Calculated results with some random noise added

| Compound | Symmetry | Case | Functional | Remark | E_CBM - E(7+/6+) [eV] |
|---|---|---|---|---|---|
| monoclinic HfO2 | P21/c | N on O's site next to a vacancy of O | approximate hybrid DFT (HSE06) | the host may rearrange around N_O–v_O(+7); N_O–v_O(+7) may not be converged; N_O–v_O(+6) may not be converged | 5.42 |